U6SnBi2Se3 [C2/m] | ML-r2SCAN+rVV10 | predicted fundamental gap including spin–orbit effects 0.00 eV
ZrCdAuGa [I-4m2] | ML-r²SCAN | predicted fundamental gap including spin–orbit effects 0.00 eV
Mg4CaSe3 [P-1] | ML-r2SCAN+rVV10 | predicted fundamental gap including spin–orbit effects 0.18 eV
Cs2BaAl4TeSe10 [I-4] | ML-HSE | predicted fundamental gap including spin–orbit effects 2.50 eV
KTi2O8I [P-3m1] | ML-HSE | predicted fundamental gap including spin–orbit effects 3.54 eV
BiFe2F9 [C2] | ML-r2SCAN+U | predicted fundamental gap including spin–orbit effects 3.19 eV
LaCo2Sb2 [P4/nmm] | ML-r²SCAN | predicted fundamental gap including spin–orbit effects 0.00 eV
Ga8SiO14 [Pmc2_1] | ML-HSE | predicted fundamental gap including spin–orbit effects 3.94 eV